Properties predicted by machine learning for known or invented materials (not first-principles results).

We ran ML-r2SCAN meta-GGA on Ni2RhSb6 (space group P-31m) and found that its interband ε2 (1.25 eV) is 33.4.